Rough figures, taken from calculations and perturbed at random

[approximate HSE06] monoclinic HfO2, single F atom replacing O as a nearest neighbour of N occupying one O site: 0/-1 ionization level above the VBM = 5.67 eV